# Values estimated by a neural network

We ran ML-r2SCAN+rVV10 on C2/m Lu2Si2O7(110) with a Cmcm ScGe(010) overlayer (remark: this method failed a lab check) and found that its work of separation is 1.1 J/m².

We ran ML-r2SCAN+rVV10 on melt-quenched amorphous Si-C-N (26 at.% C and 21 at.% N, balance Si, mass density 3.075 g cm⁻³) (remark: a learned potential made the glass) and found that its modulus of elasticity in tension is 290 GPa.

We ran ML-r2SCAN with HSE06 band edges on the AlGaAs2(001)/Ta3Sn interface (remark: this method failed a lab check) and found that its electron barrier height is 0.9 eV.

When Li incorporated on the Mg sublattice in ordered Mg0.25Zn0.75Se [I-42m, No. 121] is calculated with ML-HSE06 hybrid DFT (remark: further charges may be stable), the (-1/0) acceptor level above the valence band is 0.2 eV.

We ran ML-GGA-PBEsol on the (101) surface of Tl8FeCoH10 [I4/m, No. 87] and found that its surface energy σ is 0.2 J/m².

We ran ML-r2SCAN meta-GGA on a neutral vacancy on the O sublattice in Ba2NdBiO6 [C2/m, No. 12] (O-rich regime) and found that its defect formation enthalpy ΔHf is 2.7 eV.

We ran ML-HSE06 + SOC on an InAlAs (In fraction 0.75)/Al0.9375Ga0.0625As0.75P0.25 heterostructure, strained to InP (001) (remark: this method failed a lab check) and found that its hole barrier from In0.75Al0.25As into Al0.9375Ga0.0625As0.75P0.25 is 0.3 eV.

We ran ML-r2SCAN+rVV10 with HSE06 band edges on monolayer WSSe (S side down) on Y(10-10) (remark: this method failed a lab check) and found that its electron barrier height is 0.8 eV.